Estimates, from a fitted model

For each compound: ML-estimated electrical resistivity [μΩ cm]; ML-estimated enthalpy of formation [eV atom⁻¹]; ML-estimated Young's modulus [GPa]; ML-estimated thermal expansion coefficient [10⁻⁶/K]; ML-estimated volume per atom [Å³]
Co₅GeB₂ is 73 -0.26 226 11.8 9.73
Sr₃PbN is 473 -0.79 69 16.2 28.7
Pmn2₁ Sn₂W is 71 0.10 173 11.0 20.6
CoVO is 123 -1.36 204 11.2 10.31
TaCr₂B₄ is 49.2 -0.56 470 8.0 8.89
MgRh₄Y is 44.1 -0.50 165 10.2 16.70
AsCrIn is 207 -0.17 78 17.1 18.81
In₃Se₄ is 187 -0.61 41.1 14.9 25.9
Sm₇Pd₂C₂ is 194 -0.55 76 10.6 24.0
ScMnFe₂CuGe₂ is 147 -0.36 154 14.5 14.23
CoIr3N is 45.6 0.11 340 7.4 12.04
Ta₂TiAlC₂ is 43.4 -0.75 343 7.8 12.89
Zn₃Sn is 10.4 0.00 55 25.5 18.28
LaCuAs₂ is 62 -0.93 100 14.8 20.7
EuSb₂Ag₂ is 95 -0.50 44.8 18.2 25.3
Nb₄As is 92 -0.37 231 8.1 17.26
YB₂Hf is 37.9 -0.76 254 7.6 14.68
CsCu₄Y₃ is 50.1 -0.16 37.7 19.7 26.3
Ca₀.₉La₀.₁NiAs₂ is 108 -0.77 101 14.9 19.32
Ca₃P is 22.5 -0.80 36.8 22.0 33.2
Ga₈Ir₂S is 199 -0.42 129 11.9 17.64
Hf₃Se₂ is 112 -1.11 118 10.7 21.1
LaZnCu is 70 -0.27 49.1 15.7 21.7
Sr4Ir4Ga2Pb13 is 160 -0.36 58 16.0 26.1